formula, theory, result
"RuSb on Si(001), with segregated Sb", ML-r2SCAN, areal energy density of the interface 0.16 J/m²
film of BaNiO3 (10-10) on Sc2O2S (0001), ML-r²SCAN+rVV10 with HSE06 band edges, valence band offset (BaNiO3 relative to Sc2O2S) -1.18 eV